Note: every value here is a machine-learned estimate of the named method's result; none was calculated or measured. Some random noise has been added.

For Ru(0001) deposited over 13.0 atoms/nm² of B on TaN(10-10) (tungsten carbide structure) (remark: this method has passed no lab check, and failed one on pairs that react), ML-predicted r2SCAN+rVV10 gives the relaxed separation energy per unit area as about 3.8 J/m2.
Result for a film of Cu(111) on cuprite-type Cu2O(111) with 0.44 ML of C at the interface (remark: not checked against measurements), ML-predicted r2SCAN level, relaxed work of separation: about 1.0 J/m2.
[ML-predicted r2SCAN] The relaxed separation work for the Ir(111)/rutile-type RuO2(110) boundary decorated with O at a dose of 1.1e15 cm^-2 (remark: not checked against measurements) is 0.2 J/m².
What does ML-predicted r2SCAN+rVV10 give for the relaxed separation work of β-gallia-type Ga2O3(010) covered first with 8.0 atoms/nm² of Mg and then with Al(001) (remark: this method failed a lab check: a work of adhesion's change between two substrates)? about 1.6 J/m2.
Using ML-predicted r2SCAN, we find that the work of adhesion (energy per area to part the interface into relaxed surfaces, leaving the impurity where the energy is lower) for the TiAl(101)-on-ZrO2-ended BaZrO3(001) (cubic perovskite structure) interface carrying 13.1 atoms of F per square nanometre (remark: not checked against measurements) is 0.83 J/m2.
For the Cu(111)/Zr-ended aluminium diboride-type ZrB2(0001) junction incorporating S at 1/2 monolayer coverage (remark: this method has passed no lab check, and failed one on pairs that react), the work of separation after relaxation at the ML-predicted r2SCAN+rVV10 level of theory is about 1.6 J/m².
